{"formula": "FeTi2Pd9", "sg": "P4/mmm", "case": "(001) surface plane", "xc": "an ML model of the study of adsorption in HSE06+D4 (starting from r2SCAN's structures)", "chlorine adsorption energy E_ads at the HSE06-D4 level [eV]": -1.7}
{"formula": "largely disordered La3Hf on amorphous ZrO2", "xc": "ML-r²SCAN", "remark": "a learned potential made the glass", "W_sep (unrelaxed) [J m-2]": 4.4}
{"formula": "Ga3Ge2N2", "sg": "P-6m2", "xc": "ML-r²SCAN", "shear modulus [GPa]": 54}
{"formula": "GeRe2O7", "sg": "P-421m", "xc": "ML-r2SCAN+rVV10", "predicted bandgap [eV]": 0.0}
{"formula": "Rb2NpScTeSe3", "sg": "P-1", "xc": "ML-r²SCAN", "remark": "without LO-TO splitting", "top zone-centre optical mode [cm⁻¹]": 229}
{"formula": "Y4BeIn2As4S4", "sg": "Cm", "case": "(221) surface plane", "xc": "ML-r2SCAN+rVV10", "ionization potential (IP) [eV]": 4.8}
{"formula": "Ca9Al10Bi2As2P12", "sg": "P-1", "xc": "ML-r²SCAN", "m_h* [m_0]": 0.6}
{"formula": "Hf0.51Nb0.27Bi0.22O2.025 glass", "xc": "ML-r2SCAN+rVV10", "remark": "a learned potential made the glass", "ΔE_form [eV per atom]": -3.0}